These calculated values have been blurred a little, so none is exact

approximate HSE06 predicts that the 1NN complex of Mg at a site normally held by Hf with Ti at a site normally held by Hf in monoclinic HfO2 has a pair binding energy (Mg_Hf(-2) + Ti_Hf(-1) → Mg_Hf–Ti_Hf(-3)) of -0.33 eV.